Rough figures, taken from calculations and perturbed at random

According to approximate HSE06, a nearest-neighbor La_Hf–La_Hf pair in polar orthorhombic HfO₂ in Pca2₁ (remark: the host may rearrange around La_Hf–La_Hf(+2); the host may rearrange around La_Hf(+1)) has a pair binding energy (La_Hf (q = +1) + La_Hf (q = +1) → (La_Hf-La_Hf) (q = +2), isolated defects minus complex) of 0.5 eV.
At the approximate HSE06 level, Mg on Al's site next to N on O's site in θ-Al2O3 in C2/m (remark: Mg_Al–N_O(+3) has rearranged away from the named sites; the host may rearrange around Mg_Al–N_O(+3)) shows a pair binding energy (Mg_Al (q = 0) + N_O (q = +3) → (Mg_Al-N_O) (q = +3), isolated defects minus complex) of 1.56 eV.
According to approximate HSE06, a nearest-neighbor B_Si–Fᵢ pair in α-quartz SiO₂ in P3₂21 (remark: B_Si–F_i(-2) is lower with its parts further apart; B_Si–F_i can rearrange into a lower defect; F_i can rearrange into a lower defect) has a pair binding energy (B_Si (q = -1) + Fᵢ (q = -1) → (B_Si-Fᵢ) (q = -2), isolated defects minus complex) of -1.48 eV.
According to approximate HSE06, a nearest-neighbor Ge_Si–Te_Si pair in diamond cubic Si in Fd3̄m has a pair binding energy (neutral pair from neutral constituents, isolated defects minus complex) of -0.23 eV.
At the approximate HSE06 level, a nearest-neighbor Zn_Al–Zn_Al pair in wurtzite AlN shows a pair binding energy (Zn_Al (q = 0) + Zn_Al (q = +1) → (Zn_Al-Zn_Al) (q = +1), isolated defects minus complex) of 0.23 eV.
At the approximate HSE06 level, a nearest-neighbor Be_Ga–Cu_Ga pair in zinc-blende GaAs in F4̄3m shows a pair binding energy (n-type limit, EF = Ec, isolated defects minus complex) of -0.49 eV.
At the approximate HSE06 level, a nearest-neighbor B_C–Be_Si pair in 4H-SiC in P6₃mc (remark: B_C–Be_Si can rearrange into a lower defect) shows a pair binding energy (neutral pair from neutral constituents, isolated defects minus complex) of 1.51 eV.
According to approximate HSE06, a nearest-neighbor Ga_Hf–Hᵢ pair in ordered Hf₀.₅Zr₀.₅O₂ in Pc (ordered arrangement of the alloy atoms) has a pair binding energy (Ga_Hf (q = -1) + Hᵢ (q = +1) → (Ga_Hf-Hᵢ) (q = 0), isolated defects minus complex) of 0.89 eV.
At the approximate HSE06 level, a nearest-neighbor Mg_Si–O_N pair in beta-Si₃N₄ in P6₃/m shows a pair binding energy (Mg_Si (q = -1) + O_N (q = +1) → (Mg_Si-O_N) (q = 0), isolated defects minus complex) of 1.58 eV.
At the approximate HSE06 level, a nearest-neighbor Ga_Zr–La_Zr pair in monoclinic ZrO₂ in P2₁/c shows a pair binding energy (Ga_Zr (q = -1) + La_Zr (q = -1) → (Ga_Zr-La_Zr) (q = -2), isolated defects minus complex) of 0.17 eV.
According to approximate HSE06, F on N's site next to a vacancy of Ga in wurtzite GaN in P63mc has a pair binding energy (EF = Ev + Eg/2, isolated defects minus complex) of 3.69 eV.
At the approximate HSE06 level, a nearest-neighbor N_O–S_O pair in β-Ga₂O₃ (remark: N_O–S_O(+5) may not be converged; the host may rearrange around N_O–S_O(+5); S_O(+4) may not be converged; the host may rearrange around S_O(+4)) shows a pair binding energy (Fermi level at the host's own trapped hole's level, isolated defects minus complex) of -1.21 eV.